Estimates, from a fitted model

For each compound: ML-estimated bandgap [eV]; ML-estimated thermal conductivity [W m⁻¹ K⁻¹]
Ba6Al2GeS11: 3.14, 0.9
BaTi0.35Zr0.65S3: 1.12, 0.8
Cs2SnCl5.85I0.15: 4.24, 0.71
In0.2Al0.8As: 2.15, 12
Ba2Sb2S3O2: 2.40, 1.1
ZnIn2Se0.9Te3.1: 1.50, 1.7
Fe(LiSe)3: 1.36, 1.9
Ca2YNb0.54Ta0.46O6 (#14): 4.08, 2.2
Cd0.99Cu0.01Te: 1.49, 4.4
Cs0.25Li0.75I: 5.72, 0.62
Ba3FeIS4: 1.73, 0.9
GaN0.9828O0.0172: 3.30, 100
Nb0.08Ru0.92S1.92: 1.37, 13
CuCONBr0.0384Cl0.0016: 3.88, 1.8
Be1.85Ni0.15SeO4: 4.35, 3.5
In0.5Sc0.5SeI: 2.00, 1.1
Dy3Al0.5Tl0.8Si0.2S7: 2.39, 0.8
LaZnAsSe (#129): 0.97, 1.8
Si0.98Sn0.02BiSe3: 0.73, 1.0
Zr2InPt2S (#122): 0.62, 3.3
KYbO2: 4.47, 4.3
MnF1.6Cl0.4: 8.66, 3.0
Rb3Bi1.42Sb0.58Br9: 2.38, 0.27
Al0.19In0.81As: 0.81, 6.7